Surrogate-model predictions

{"formula": "BiOCl(001) with an Al(111) overlayer", "xc": "surrogate r2SCAN+rVV10", "remark": "this method failed a lab check: a work of adhesion's change between two substrates", "work of separation [J m-2]": 0.32}
{"formula": "Cmcm BaPd(010) on Pbam Ca2SnO4(101)", "xc": "surrogate r2SCAN+rVV10", "remark": "this method failed a lab check: work of separation", "work of separation [J m-2]": 0.85}
{"formula": "orthorhombic Co2Si(001)/trigonal SrMg2N2(10-11) interface", "xc": "surrogate r2SCAN+rVV10", "remark": "this method failed a lab check: work of separation", "work of separation [J m-2]": 1.52}
{"formula": "orthorhombic PtSi(101)/rutile IrO2(100) interface", "xc": "surrogate r2SCAN+rVV10", "work of separation [J m-2]": 2.56}
{"formula": "hexagonal WN(0001)/orthorhombic Ta3N5(001) interface", "xc": "surrogate r2SCAN+rVV10", "remark": "this method failed a lab check: work of separation", "work of separation [J m-2]": 3.97}
{"formula": "body-centered tetragonal In(101)/cubic RhSi(111) interface", "xc": "surrogate r2SCAN+rVV10", "work of separation [J m-2]": 2.53}
{"formula": "Fm-3m NdSb(100) on I41md NbP(001)", "xc": "surrogate r2SCAN+rVV10", "work of separation [J m-2]": 2.35}
{"formula": "I-42m Cu2ZnGeS4(110) on R-3m Bi2GeTe4(0001)", "xc": "surrogate r2SCAN+rVV10", "work of separation [J m-2]": 0.31}
{"formula": "spinel ZnCr2O4(100)/tetragonal AgLaOS(001) interface", "xc": "surrogate r2SCAN+rVV10", "work of separation [J m-2]": 1.66}
{"formula": "rhombohedral Ti5Al2C3(0001)/rock-salt TbAs(100) interface", "xc": "surrogate r2SCAN+rVV10", "work of separation [J m-2]": 2.54}
{"formula": "I41/amd GdVO4(100) on Fm-3m PbTe(110)", "xc": "surrogate r2SCAN+rVV10", "work of separation [J m-2]": 0.64}
{"formula": "fcc Cu(100)/L12 VRh3(100) interface", "xc": "surrogate r2SCAN+rVV10", "work of separation [J m-2]": 3.93}
{"formula": "hexagonal WN(10-10)/monoclinic Pb2O3(10-2) interface", "xc": "surrogate r2SCAN+rVV10", "remark": "this method failed a lab check: work of separation", "work of separation [J m-2]": 1.01}
{"formula": "tetragonal CoSn2(100)/cubic Fe(110) interface", "xc": "surrogate r2SCAN+rVV10", "work of separation [J m-2]": 2.41}
{"formula": "hexagonal ScB2(10-11)/cubic ZrMo2(110) interface", "xc": "surrogate r2SCAN+rVV10", "work of separation [J m-2]": 3.98}
{"formula": "C15 YPt2(110)/M'-GdTaO4(001) interface", "xc": "surrogate r2SCAN+rVV10", "remark": "this method failed a lab check: work of separation", "work of separation [J m-2]": 1.81}